Calculated results with some random noise added

* BN, H on interstitial sites carrying total charge -1, hexagonal: approximate r2SCAN hopping barrier for long-range diffusion (within the (0 0 1) plane) 0.23 eV
* SiGe, ordered as zinc blende (the real alloy is random), mobile interstitial O in charge state 0: approximate HSE06 (remark: The final single points moved r2SCAN's barrier by -0.16 eV, so it depends on the k-points, or on which electronic state a run finds) migration energy (in all three dimensions) 2.44 eV
* Nb, Mo on Nb moving with a neighbouring V_Nb, bcc: approximate r2SCAN migration energy (in all three dimensions) 0.6 eV
* HfO2, -6 state of vacancy-assisted Mg on Hf sites (with V_Hf), polar orthorhombic: approximate r2SCAN (remark: The guest and the vacancy have formal charges of one sign, so they may repel, and be kept together only by the definition) migration energy (along [0 0 1]) 1.94 eV
* wurtzite GaN, interstitial Fe atoms [+2], unpaired electrons: 4: approximate HSE06 diffusion barrier (within the (0 0 1) plane) 1.22 eV
* CdTe, Te-site As with an adjacent Te vacancy with charge +1, zinc-blende: approximate HSE06 migration barrier (in all three dimensions) 1.62 eV
* LiTaO3 in R3c, interstitial manganese diffusion, rhombohedral, charge +2, unpaired electrons: 5: approximate r2SCAN migration barrier (in all three dimensions) 2.1 eV
* SiC, F(i) in the -1 charge state, 3C: approximate r2SCAN (remark: At the lowest form or the saddle a carrier is only weakly bound, and spreads over much of the supercell; At the highest saddle the closed shell isn't the lowest electronic state) energy barrier for diffusion (excluding formation) (in all three dimensions) 2.77 eV